AuSn₄(001) [Ccce] on SnO₂(101) [P4₂/mnm] | ML-r2SCAN+rVV10 with HSE06 band edges (remark: this method failed a lab check) | n-type barrier height -0.15 eV
HgY₂K₂Te₅ [#143] | ML-r2SCAN+rVV10 | estimated band gap Eg 1.12 eV
In₂Ca₂Cs₂B₂S₉ [#62] | ML-r2SCAN+D4 | compression modulus 28.6 GPa
Ti₁₇SiMo₂O₃₇ [#1] | ML-GGA-PBEsol | bulk resistivity at room temperature 140 micro-ohm cm
W₂Rh₃MoTa₃O₂₁ [#2] | ML-r2SCAN+rVV10 | conduction-band effective mass 1.01 m_0
monolayer SnS2 on TaC(100) | ML-r2SCAN+rVV10 | work per unit area to rigidly separate the interface 1.32 J/m2
a-Ta₅₃Co₄₇ (at.%) | ML-r²SCAN (remark: a learned potential made the glass) | density ρ 14.30 g/cm³
Al₄Y₅La₂Ge₄C [#99] | ML-r²SCAN | G 50 GPa
Rb₂WO₄ (dirubidium tungstate) [#12] | ML-r²SCAN (remark: without LO-TO splitting) | ω_max(Γ) 931 cm⁻¹
melt-quenched amorphous ZrO₂–Ta₂O₅–SiO₂ (83.1 mol% ZrO₂, 9.3 mol% Ta₂O₅, 7.7 mol% SiO₂) | ML-r2SCAN with HSE06's shift (remark: a learned potential made the glass; this method failed a lab check) | estimated Tauc optical gap 4.98 eV
InMgHf₄N₇ [#62] | ML-r²SCAN | ε(0) 53.5
FePr₂BaO₅ [#164] | ML-HSE (remark: 4f levels left out) | estimated band gap Eg 2.53 eV
InMg₂AgTe₄ [#19] | ML-HSE | estimated band gap Eg 2.06 eV
melt-quenched amorphous Si₀.₅₄Al₀.₃₇La₀.₀₉O₀.₉₄N₀.₅₅ | ML-r²SCAN (remark: a learned potential made the glass) | formation energy per atom -2.32 eV per atom
NiTmSi₂ [#63], (131) surface plane | ML-r²SCAN | vacuum work function 4.16 eV
melt-quenched amorphous SiO₂–Ta₂O₅–Al₂O₃ (56.1 mol% SiO₂, 22.3 mol% Ta₂O₅, 21.6 mol% Al₂O₃) | ML-r2SCAN+rVV10 (remark: a learned potential made the glass) | density ρ 4.26 g/cm³